Learned estimates of DFT results for known or invented materials

## ZrSi2/In2AsP(001) stack
ML-r²SCAN results
interface energy: -0.19 J/m²

## YCu5/InAlAs2(001) stack
ML-r²SCAN results
interface energy: 0.11 J/m²

## ErGa2/CdS(0001) stack
ML-r²SCAN results
interface energy: -0.92 J/m²

## Lu5Si3/ZnO(000-1) stack
ML-r²SCAN results
interface energy: -5.47 J/m²